Surrogate-model predictions

Formula  Symmetry  System  Theory  Remark  -2/-4 charge-state transition energy above the VBM [eV]
HfO2  Pca21  S_O-C_i pair  ML-estimated HSE06  shallow levels aren't counted  5.91